Rough figures, taken from calculations and perturbed at random

- zinc-blende SiGe in F-43m, No. 216, interstitial hydrogen atom complexed with substitutional phosphorus on the germanium site, ordered alloy structure: approximate DFT-HSE06 binding energy E<sub>b</sub> for P<sub>Ge</sub><sup>•</sup> + H<sub>i</sub>′ -> (P<sub>Ge</sub>-H<sub>i</sub>)<sup>×</sup> (energy released on pairing) 0.76 eV
- monoclinic HfO2 in P21/c, Mg on Hf's site next to Sn on Hf's site: approximate DFT-HSE06 binding energy E<sub>b</sub> for Mg<sub>Hf</sub>′′ + Sn<sub>Hf</sub><sup>×</sup> -> (Mg<sub>Hf</sub>-Sn<sub>Hf</sub>)′′ (energy released on pairing) 0.47 eV
- 2H-WS2 in P63/mmc, Re on W's site next to a vacancy of S: approximate DFT-HSE06 (remark: the donor level of Re_W is probably too deep) binding energy E<sub>b</sub> for neutral defects (energy released on pairing) 1.21 eV
- tetragonal SrTiO3 in I4/mcm, F on O's site next to Sc on Ti's site: approximate DFT-HSE06 (remark: sensitive to the host's soft mode; the perfect host can distort, which the reference lacks) binding energy E<sub>b</sub> for neutral defects (energy released on pairing) 3.31 eV
- Si (silicon), interstitial hydrogen atom complexed with a substitutional tellurium atom: approximate DFT-HSE06 binding energy E<sub>b</sub> for Te<sub>Si</sub><sup>••</sup> + H<sub>i</sub>′ -> (Te<sub>Si</sub>-H<sub>i</sub>)<sup>•</sup> (energy released on pairing) 1.61 eV
- quartz-type germanium oxide, interstitial hydrogen atom complexed with substitutional silicon on the germanium site: approximate DFT-HSE06 (remark: the host may rearrange around Si_Ge–H_i(-1); the host may rearrange around H_i(-1)) binding energy E<sub>b</sub> for Si<sub>Ge</sub><sup>×</sup> + H<sub>i</sub>′ -> (Si<sub>Ge</sub>-H<sub>i</sub>)′ (energy released on pairing) -0.02 eV
- alpha-aluminium oxide, interstitial hydrogen atom complexed with substitutional lanthanum on the aluminum site: approximate DFT-HSE06 (remark: the host may rearrange around La_Al–H_i(+3)) binding energy E<sub>b</sub> for Fermi energy at the valence band edge (energy released on pairing) -0.44 eV
- 4H-silicon carbide in P6<sub>3</sub>mc, No. 186, missing carbon atom complexed with substitutional vanadium on the silicon site: approximate DFT-HSE06 binding energy E<sub>b</sub> for vanadium<sub>Si</sub>′ + v<sub>C</sub><sup>×</sup> -> (vanadium<sub>Si</sub>-v<sub>C</sub>)′ (energy released on pairing) 2.38 eV
- beta-gallia, missing gallium atom complexed with substitutional sulfur on the oxygen site: approximate DFT-HSE06 (remark: S_O–v_Ga(+5) may not be converged; S_O–v_Ga can rearrange into a lower defect; S_O(+4) may not be converged; the host may rearrange around S_O(+4); v_Ga(+2) can rearrange into a lower defect; the host may rearrange around v_Ga(+2); v_Ga can rearrange into a lower defect) binding energy E<sub>b</sub> for Fermi level at the host's own trapped hole's level (energy released on pairing) 7.07 eV
- HfZrO4 in Pc, N on O's site next to Si on Hf's site, an ordered alloy: approximate DFT-HSE06 binding energy E<sub>b</sub> for N<sub>O</sub><sup>•••</sup> + Si<sub>Hf</sub><sup>×</sup> -> (N<sub>O</sub>-Si<sub>Hf</sub>)<sup>•••</sup> (energy released on pairing) 1.9 eV
- monoclinic zirconium oxide in P2<sub>1</sub>/c, No. 14, missing oxygen atom complexed with substitutional yttrium on the zirconium site: approximate DFT-HSE06 binding energy E<sub>b</sub> for Y<sub>Zr</sub>′ + v<sub>O</sub><sup>×</sup> -> (Y<sub>Zr</sub>-v<sub>O</sub>)′ (energy released on pairing) 0.26 eV
- GaN (gallium(III) nitride), substitutional tin on the gallium site complexed with substitutional cadmium on the gallium site: approximate DFT-HSE06 binding energy E<sub>b</sub> for neutral defects (energy released on pairing) 2.76 eV
- beta-silicon nitride, substitutional germanium on the silicon site complexed with substitutional carbon on the nitrogen site: approximate DFT-HSE06 binding energy E<sub>b</sub> for neutral defects (energy released on pairing) -0.4 eV
- wurtzite ZnO in P63mc, N on O's site next to S on O's site: approximate DFT-HSE06 (remark: N_O–S_O(+4) may not be converged; N_O–S_O can rearrange into a lower defect; the host may rearrange around N_O(+3)) binding energy E<sub>b</sub> for N<sub>O</sub><sup>•••</sup> + S<sub>O</sub><sup>×</sup> + h⁺ -> (N<sub>O</sub>-S<sub>O</sub>)<sup>••••</sup> (energy released on pairing) 0.75 eV
- ZrSiO<sub>4</sub> (zirconium orthosilicate) in I4<sub>1</sub>/amd, No. 141, interstitial hydrogen atom complexed with substitutional fluorine on the oxygen site: approximate DFT-HSE06 binding energy E<sub>b</sub> for Fermi energy at the valence band edge (energy released on pairing) -0.04 eV
- Ge (germanium), substitutional phosphorus atom complexed with a substitutional boron atom: approximate DFT-HSE06 binding energy E<sub>b</sub> for Fermi energy at the conduction band edge (energy released on pairing) -0.28 eV
- GaAs (gallium(III) arsenide), missing gallium atom complexed with substitutional nitrogen on the arsenic site: approximate DFT-HSE06 (remark: v_Ga can rearrange into a lower defect) binding energy E<sub>b</sub> for neutral defects (energy released on pairing) -0.15 eV
- α-quartz silicon dioxide, substitutional carbon on the silicon site complexed with substitutional carbon on the oxygen site: approximate DFT-HSE06 (remark: C_O–C_Si(+4) may not be converged; the host may rearrange around C_O–C_Si(+4)) binding energy E<sub>b</sub> for C<sub>O</sub><sup>••</sup> + C<sub>Si</sub><sup>•</sup> + h⁺ -> (C<sub>O</sub>-C<sub>Si</sub>)<sup>••••</sup> (energy released on pairing) 2.92 eV
- 2H-molybdenum(IV) sulfide in P6<sub>3</sub>/mmc, No. 194, interstitial hydrogen atom complexed with substitutional tantalum on the molybdenum site: approximate DFT-HSE06 binding energy E<sub>b</sub> for Ta<sub>Mo</sub>′ + H<sub>i</sub><sup>•</sup> -> (Ta<sub>Mo</sub>-H<sub>i</sub>)<sup>×</sup> (energy released on pairing) 0.73 eV
- A-lanthanum(III) oxide, missing oxygen atom complexed with substitutional yttrium on the lanthanum site: approximate DFT-HSE06 binding energy E<sub>b</sub> for Y<sub>La</sub><sup>×</sup> + v<sub>O</sub><sup>••</sup> -> (Y<sub>La</sub>-v<sub>O</sub>)<sup>••</sup> (energy released on pairing) 0.07 eV
- romarchite (stannous oxide), substitutional yttrium on the tin site complexed with substitutional potassium on the tin site: approximate DFT-HSE06 binding energy E<sub>b</sub> for neutral defects (energy released on pairing) 0.87 eV
- GaP (gallium(III) phosphide), interstitial hydrogen atom complexed with substitutional silicon on the gallium site: approximate DFT-HSE06 binding energy E<sub>b</sub> for Fermi energy at mid-gap (energy released on pairing) 1.15 eV